Estimates, from a fitted model

We note that Re3S4Br has an ML-estimated band-gap energy of 2.3 eV.